Properties predicted by machine learning for materials that may not exist (not simulated directly)

Calculations on a (210)-oriented surface of SnAlLa (Pnma) with ML-DFT-r2SCAN yield a workfunction of 3.74 eV.
Calculations on Ta2CsFrS6 (P2_1/m) with ML-r2SCAN+rVV10 yield a hole effective mass of 1.65 m_0.
With ML-DFT-PBEsol, we obtain for CuMnCe2TeN3 (P1) a shear elastic modulus of 42.9 GPa.
With ML-DFT-r2SCAN, we obtain for a (001)-oriented surface of PtAuCeGe2 (P-42m) a workfunction of 4.40 eV.
Calculations on a neutral vacancy on the O sublattice (V_O) in RhGa3O6 (P2_1/m) (O-rich) with ML-DFT-r2SCAN yield a defect formation energy of 3.70 eV.
Calculations on Ba3CaCu5Ag (P21/m) with ML-DFT-r2SCAN yield a predicted E_gap of 0.00 eV.
With ML-DFT-r2SCAN, we obtain for Ca4Au5Ga3 (P-3c1) a plasma frequency of 3.73 eV.
Calculations on Ag2PdBr8 (C2/m) with ML-DFT-HSE06 yield a predicted E_gap of 1.23 eV.
Calculations on the yttrium nitride (100)/gallium antimonide (100) interface with ML-r2SCAN+rVV10 (remark: this method failed a lab check) yield a W_sep of 1.04 J/m2.
Calculations on Mg7SrTa16O48 (P-31m) with ML-r2SCANh yield a predicted E_gap of 5.21 eV.
With ML-DFT-r2SCAN, we obtain for the (110) surface of Ca3MgInSiP5 (Pc) a meta-GGA (r2SCAN) adsorption energy for *H of 0.08 eV.
With ML-HSE06 with spin-orbit coupling where it matters, averaged at 300 K, over all directions, we obtain for Al2Mg3CaGe4P10 (P2/m) a direction-averaged hole mass from HSE06 of 0.59 m_0.
With ML-HSE06 + SOC, we obtain for GaP/In0.8125Ga0.1875P on Si0.5Ge0.5(001) (remark: this method failed a lab check) a VBM of the first layer relative to the second layer of -0.07 eV.
Calculations on Ba3YSe4 (R-3m) with ML-r2SCAN+rVV10 (remark: without LO-TO splitting) yield an ω_max(Γ) of 185 cm⁻¹.
Calculations on lanthanum dicarbide deposited on gallium nitride (0001) with ML-DFT-r2SCAN yield a γ_int of 0.71 J/m2.
With ML-r2SCAN with hybrid band edges, we obtain for amorphous Er0.6Sc0.4O1.5 on 4H-SiC (remark: a learned potential made the glass; this method failed a lab check; 4f levels left out) a conduction band offset (insulator minus the semiconductor) of 0.22 eV.
With ML-DFT-PBEsol, we obtain for Ti2Pt2N (P-3m1) a predicted E_gap of 0.00 eV.
Calculations on the niobium diboride (11-20)/YGa2(11-20) interface with ML-r2SCAN+rVV10 (remark: this method failed a lab check) yield a W_sep of 3.02 J/m2.
Calculations on MgY deposited on aluminum phosphide (001) with ML-DFT-r2SCAN yield a γ_int of -0.93 J/m2.
With an ML model of a dielectric-dependent hybrid + SOC, we obtain for the interface of Y0.5Bi0.5GaO3 with barium titanate, pseudomorphic on SrTiO3(001) (remark: this method failed a lab check) a VBM of the first layer relative to the second layer of 0.69 eV.
With ML-r2SCAN+rVV10 with HSE06 band edges, we obtain for the zinc aluminate (110)/lead chloride (001) interface a VBM of the film relative to the substrate of -0.20 eV.
Calculations on PbSiS3 (Pnma) with ML-r2SCAN+rVV10 yield a shear elastic modulus of 16.9 GPa.
Calculations on Sn3GaMg4Sr2 (Pm) with ML-DFT-r2SCAN yield a plasma frequency of 3.04 eV.
With ML-HSE06 on a learned potential's paths, we obtain for O vacancy migration in InCa2SeO2 (Fdd2) (ion charge: -2, path: the easiest) a diffusion barrier of 0.83 eV.